Rough figures, taken from calculations and perturbed at random

approximate DFT-HSE06 predicts that a defect pair of a substitutional silicon impurity at the hafnium site and hydrogen in an interstitial position (Si(Hf)–H(i)) in baddeleyite-type HfO2 has a (+/-) CTL below the CBM of 2.41 eV.
approximate DFT-HSE06 gives C on Ga's site next to Ge on Ga's site in wurtzite GaN (space group P63mc) a binding energy of the complex for (C(Ga)–Ge(Ga))^{+} from C(Ga)^{+} + Ge(Ga)^{+} + e⁻ (isolated defects minus complex) of 0.35 eV.
approximate DFT-HSE06 gives a defect pair of a gold substitutional and a phosphorus substitutional (Au(Si)–P(Si)) in Si (remark: at or just beyond a band edge in HSE06) a (2+/+) CTL below the CBM of 0.87 eV.
approximate DFT-HSE06 predicts that a defect pair of a substitutional boron impurity at the silicon site and a substitutional germanium impurity at the silicon site (B(Si)–Ge(Si)) in quartz (SiO2) (space group P3_221) has a binding energy of the complex for (B(Si)–Ge(Si))^{-} from B(Si)^{-} + Ge(Si)^{0} (isolated defects minus complex) of -0.39 eV.
approximate DFT-r2SCAN predicts that Al migration by the interstitial mechanism in HfZrO4 (space group Pc) (ordered ferroelectric, charge +3) has a migration energy barrier along the [1 0 0] direction of 2.2 eV.
approximate DFT-HSE06 gives a defect pair of a vacancy on the silicon sublattice and hydrogen in an interstitial position (V(Si)–H(i)) in 3C-SiC (space group F-43m) (remark: v_Si–H_i can rearrange into a lower defect; v_Si can rearrange into a lower defect) a binding energy of the complex for (V(Si)–H(i))^{0} from V(Si)^{-} + H(i)^{+} (isolated defects minus complex) of 4.1 eV.